Machine-learning estimates, not calculations

the interface between Ir (001) and TaSi2 (11−21) was studied in surrogate r²SCAN+rVV10 (remark: this method has passed no lab check, and failed one on pairs that react), where its ideal work of separation equals 5.3 J m⁻². I41/amd HfSiO4(101) on Fm-3m SrF2(111) was studied in surrogate r²SCAN+rVV10, where its ideal work of separation equals 1 J m⁻². Within surrogate r²SCAN+rVV10, YGe3 (010)/PtP2 (100) (remark: this method failed a lab check: work of separation) is found to have an ideal work of separation of 2.9 J m⁻². Within surrogate r²SCAN+rVV10, Ru (10-11)/Ti (10-10) is found to have an ideal work of separation of 6.3 J m⁻². the interface between Tl (0001) and BaSO4 (100) was studied in surrogate r²SCAN+rVV10 (remark: this method failed a lab check: a work of adhesion's change between two substrates), where its ideal work of separation equals 0.4 J m⁻². Within surrogate r²SCAN+rVV10, Hf3Te2 (001)/ZnAs (100) (remark: this method failed a lab check: work of separation) is found to have an ideal work of separation of 0.4 J m⁻². Sn (110)/Be (0001) was studied in surrogate r²SCAN+rVV10, where its ideal work of separation equals 1.4 J m⁻². Within surrogate r²SCAN+rVV10, NaMgF3 (010)/Bi2GeO5 (110) is found to have an ideal work of separation of 0.9 J m⁻². Within surrogate r²SCAN+rVV10, Im-3m Ta(110) on Fm-3m Co2FeAl(111) is found to have an ideal work of separation of 4.7 J m⁻². Within surrogate r²SCAN+rVV10, ZrCoBi (100)/LuNiSb (100) is found to have an ideal work of separation of 2.6 J m⁻². I4/mcm Ta2Si(211) on Im-3m Cr(110) was studied in surrogate r²SCAN+rVV10, where its ideal work of separation equals 4.3 J m⁻². CaMg2As2 (0001)/rhombohedral Ga2O3 (01-12) was studied in surrogate r²SCAN+rVV10, where its ideal work of separation equals 1.6 J m⁻². I4/mmm Pa(101) on P63/mmc Pr(0001) was studied in surrogate r²SCAN+rVV10, where its ideal work of separation equals 2.4 J m⁻². Within surrogate r²SCAN+rVV10, Ti2Se (100)/NaBr (110) (remark: this method failed a lab check: work of separation) is found to have an ideal work of separation of 0.6 J m⁻². CoGe2 (110)/Cu (110) was studied in surrogate r²SCAN+rVV10, where its ideal work of separation equals 2.8 J m⁻². Within surrogate r²SCAN+rVV10, HfTe2 (0001)/ScNi2 (110) is found to have an ideal work of separation of 1.8 J m⁻². NiS (11-20)/NdCd (100) was studied in surrogate r²SCAN+rVV10, where its ideal work of separation equals 3.6 J m⁻². Nb2C (201)/TcP3 (100) was studied in surrogate r²SCAN+rVV10 (remark: this method failed a lab check: work of separation), where its ideal work of separation equals 3.3 J m⁻². Within surrogate r²SCAN+rVV10, Mo3Si (100)/Tl2PtCl6 (111) (remark: this method failed a lab check: work of separation) is found to have an ideal work of separation of 1.7 J m⁻². Within surrogate r²SCAN+rVV10, P63/mmc Ti2InN(10-10) on F-43m GaN(110) (remark: this method failed a lab check: work of separation) is found to have an ideal work of separation of 1.8 J m⁻². Within surrogate r²SCAN+rVV10, Hf (0001)/RuO2 (100) is found to have an ideal work of separation of 6.4 J m⁻². Within surrogate r²SCAN+rVV10, Fm-3m Ag(111) on P3121 BeF2(10-10) (remark: this method failed a lab check: work of separation) is found to have an ideal work of separation of 0.4 J m⁻². Within surrogate r²SCAN+rVV10, Pm-3m SrMg(110) on Fm-3m PaAs(100) is found to have an ideal work of separation of 1.2 J m⁻². Fd-3m LaRu2(110) on R-3m B6O(01-12) was studied in surrogate r²SCAN+rVV10 (remark: this method failed a lab check: work of separation), where its ideal work of separation equals 3.6 J m⁻².